Machine-learning estimates, not calculations

We ran ML-predicted r2SCAN+rVV10 on CaGeN2(001) on CaO2(001) and found that its work of separation is 0.92 J/m^2.